# Values estimated by a neural network for known or invented materials

ML-DFT-LDA gives Sc3Cu2Pd4Sn3 (I4/mmm) a predicted band gap of 0.00 eV.
ML-r²SCAN predicts that rhombohedral PrZnPO (R-3m) has a modulus of rigidity of 57 GPa.
ML-r2SCAN+rVV10 with HSE06 band edges gives the tetragonal Ba2CaWO6 (112)/cubic CsAu (100) heterointerface a VBO (Ba2CaWO6 − CsAu) of -2.24 eV.
ML-r2SCAN+rVV10 predicts that monoclinic CaLaAgTe3 (P2_1/m) has a formation energy from the elements of -1.43 eV atom⁻¹.
ML-r²SCAN gives triclinic Ag7Al7ReHF32 (P1) a modulus of rigidity of 23.1 GPa.
ML-r²SCAN predicts that a VNi2 contact on GaN (000-1) has an interfacial energy per unit area (γ_int) of 1.82 J m-2.
ML-r²SCAN predicts that orthorhombic Fr2KBiO3 (Pnma) has a r2SCAN-BTE orientationally averaged lattice thermal conductivity at 300 K in the isotopically pure limit of 0.59 W/mK.
ML-r2SCAN+rVV10 with HSE06 band edges gives an orthorhombic Ir2Si (010)/monoclinic Bi2In4S9 (001) Schottky contact (remark: this method failed a lab check) an electron Schottky barrier of 0.60 eV.
ML-r²SCAN gives orthorhombic MgIrSi2 (Cmcm) a modulus of rigidity of 63 GPa.
ML-r2SCAN with HSE06 band edges predicts that F on O's site in Sr2CaSO6 (P21/c) (in the growth that favours it most) (remark: further charges may be stable) has an E_form (E_F at midgap) of 1.22 eV.
ML-r²SCAN predicts that triclinic CuTa2O6 (copper(II) tantalate) (P-1) (absolute temperature 300 K) has a κ_lat without phonon-isotope scattering of 10.1 W/mK.
ML-r²SCAN predicts that the trigonal Cu4Bi2Ir3O21 (01-11) surface (P3m1) has a surface energy γ of 0.60 J m-2.
ML-r2SCAN+U and HSE06 predicts that triclinic Tl2CrF6 (P-1) has an electronic part of the relative permittivity (ε_el) of 3.15.
ML-r2SCAN with HSE06's shift predicts that amorphous Al39B22Si22Zr17 oxynitride with 23% N (remark: a learned potential made the glass; this method failed a lab check) has a predicted Tauc gap of 4.40 eV.
ML-r²SCAN predicts that NbV6Au5 (Cmmm) has an ω_p of 2.59 eV.
ML-r2SCAN+rVV10 predicts that orthorhombic Ti5PS4 (Cmm2) has a bulk modulus B_0 of 141 GPa.